1. AuYZr₂ (Cmcm): ML-DFT-r2SCAN elastic modulus 85 GPa
2. CsIrOsSSbSe (Pca2₁): ML-r2SCAN+rVV10 elastic modulus 72 GPa